# Learned estimates of DFT results

Calculations on rock-salt SrPo(100) with a trigonal CaI2(0001) overlayer with ML-r2SCAN+rVV10 with HSE06 band edges yield a VBO (CaI2 − SrPo) of -2.9 eV.

Calculations on orthorhombic SiSe2(010) with a B1 MgO(100) overlayer with ML-r2SCAN+rVV10 with HSE06 band edges yield a VBO (MgO − SiSe2) of 0.1 eV.

With ML-r2SCAN+rVV10 with HSE06 band edges, we obtain for orthorhombic Al2TiO5(010) with a cubic BP(110) overlayer a VBO (BP − Al2TiO5) of 3.2 eV.

With ML-r2SCAN+rVV10 with HSE06 band edges, we obtain for cubic BaSnO3(110) with a 4H-CdBr2(0001) [4H polytype] overlayer a VBO (CdBr2 − BaSnO3) of -0.3 eV.